Surrogate-model predictions

Compound, Method, Remark, Work of separation [J/m²]
hexagonal Nb3S4(11-20) on a tetragonal BaAl2Te4(100) substrate, ML-estimated r2SCAN+rVV10, this method failed a lab check: work of separation, 0.57
cubic RbAu(100) on a monoclinic Sb2AsS2(20-1) substrate, ML-estimated r2SCAN+rVV10, -, 0.55
C2/m Pt3Si(10-1) on Pmmn RuB2(110), ML-estimated r2SCAN+rVV10, -, 3.5
trigonal TiS2(0001) on a cubic CdF2(111) substrate, ML-estimated r2SCAN+rVV10, -, 0.3